Surrogate-model predictions

crystal & method & remark & result \\
\hline
RbCl(100) on top of MnF$_{2}$(100) & estimated r2SCAN+rVV10 & - & work of interfacial separation 0.3 J/m^2 \\
P63/mmc NiSb(10-11) on Fm-3m InTe(100) & estimated r2SCAN+rVV10 & - & work of interfacial separation 1.5 J/m^2 \\
BaMoO$_{3}$(100) on top of InGaN$_{2}$(100) [wurtzite (11-20)] & estimated r2SCAN+rVV10 & this method failed a lab check: work of separation & work of interfacial separation 2.6 J/m^2 \\
I4/mcm Fe2B(001) on P63/mmc Li3P(0001) & estimated r2SCAN+rVV10 & this method failed a lab check: work of separation & work of interfacial separation 1.7 J/m^2 \\
I-42d CuInSe2(110) on Pm-3m CsPbBr3(110) & estimated r2SCAN+rVV10 & - & work of interfacial separation 0.3 J/m^2 \\
Bi(0001) on top of hexagonal NbN(10$\bar{1}$1) & estimated r2SCAN+rVV10 & - & work of interfacial separation 1.5 J/m^2 \\
hexagonal Co(10$\bar{1}$0) on top of Zr$_{3}$Al$_{3}$C$_{5}$(0001) & estimated r2SCAN+rVV10 & - & work of interfacial separation 3.3 J/m^2 \\
RuO$_{2}$(100) on top of BaBiO$_{3}$(10$\bar{1}$) & estimated r2SCAN+rVV10 & this method failed a lab check: work of separation & work of interfacial separation 1.7 J/m^2 \\
YGa$_{2}$(0001) on top of Ta$_{3}$Al$_{2}$C(110) & estimated r2SCAN+rVV10 & - & work of interfacial separation 3 J/m^2 \\
TmAu(110) on top of Ti$_{3}$O(0001) & estimated r2SCAN+rVV10 & - & work of interfacial separation 3.2 J/m^2 \\
Ag(100) on top of BaCu$_{2}$O$_{2}$(101) & estimated r2SCAN+rVV10 & this method failed a lab check: work of separation & work of interfacial separation 0.7 J/m^2 \\
Sr$_{2}$NBr(10$\bar{1}$4) on top of LiZnN(110) & estimated r2SCAN+rVV10 & - & work of interfacial separation 1 J/m^2 \\
GaSb(100) on top of CuAlTe$_{2}$(001) & estimated r2SCAN+rVV10 & - & work of interfacial separation 1.6 J/m^2 \\
Sn(110) on top of Nb$_{4}$O$_{5}$(201) & estimated r2SCAN+rVV10 & - & work of interfacial separation 1.2 J/m^2 \\
Au(111) bonded to SnO2-terminated cubic perovskite-structured BaSnO$_{3}$(001) & estimated r2SCAN+rVV10 & this method failed a lab check: a work of adhesion's change between two substrates & work of separation (WoS) 1 J/m^2 \\
Al(110) on top of Zr(0001) & estimated r2SCAN+rVV10 & - & work of interfacial separation 3.4 J/m^2 \\
P42/nmc HfO2(001) on I-42d SiO2(110) & estimated r2SCAN+rVV10 & - & work of interfacial separation 2.7 J/m^2 \\
Mo$_{2}$C(010) on top of NbP(103) & estimated r2SCAN+rVV10 & - & work of interfacial separation 3.7 J/m^2 \\
Pnma Ir2Si(001) on Fd-3m LaRu2(100) & estimated r2SCAN+rVV10 & - & work of interfacial separation 3.8 J/m^2 \\
PdAs$_{2}$(111) on top of V$_{6}$C$_{5}$(0001) & estimated r2SCAN+rVV10 & - & work of interfacial separation 3.1 J/m^2 \\
VRh$_{3}$(111) on top of K$_{3}$Bi(0001) & estimated r2SCAN+rVV10 & this method failed a lab check: work of separation & work of interfacial separation 1.3 J/m^2 \\
Pd(100) on top of V$_{3}$Si(111) & estimated r2SCAN+rVV10 & - & work of interfacial separation 4.7 J/m^2 \\
BaF$_{2}$(110) on top of ZnSnAs$_{2}$(110) & estimated r2SCAN+rVV10 & - & work of interfacial separation 0.6 J/m^2 \\
TiIr$_{3}$(100) on top of KBr(110) & estimated r2SCAN+rVV10 & this method failed a lab check: work of separation & work of interfacial separation 0.6 J/m^2 \\
Cu$_{6}$Sn$_{5}$(100) on top of Pb(110) & estimated r2SCAN+rVV10 & - & work of interfacial separation 1.3 J/m^2 \\
Bi$_{2}$Ir$_{2}$O$_{7}$(111) on top of GeSb$_{2}$Te$_{4}$(0001) & estimated r2SCAN+rVV10 & this method failed a lab check: work of separation & work of interfacial separation 0.9 J/m^2 \\
AlGaN$_{2}$(100) [wurtzite (11-20)] on top of Li$_{2}$O(111) & estimated r2SCAN+rVV10 & - & work of interfacial separation 1.3 J/m^2 \\
WC(10$\bar{1}$0) on top of Li$_{2}$CeP$_{2}$(0001) & estimated r2SCAN+rVV10 & this method failed a lab check: work of separation & work of interfacial separation 1 J/m^2 \\
RuO$_{2}$(100) on top of TaRuSb(110) & estimated r2SCAN+rVV10 & this method failed a lab check: work of separation & work of interfacial separation 3.4 J/m^2 \\
K(110) on Ta2C(0001) (anti-CdI2 structure) & estimated r2SCAN+rVV10 & this method has passed no lab check, and failed one on pairs that react & work of separation (WoS) 1 J/m^2 \\
Cmcm NiB(010) on Fm-3m HfO2(110) & estimated r2SCAN+rVV10 & this method failed a lab check: work of separation & work of interfacial separation 1 J/m^2 \\
B$_{6}$O(0001) on top of hexagonal MoS$_{2}$(0001) & estimated r2SCAN+rVV10 & - & work of interfacial separation 0.8 J/m^2 \\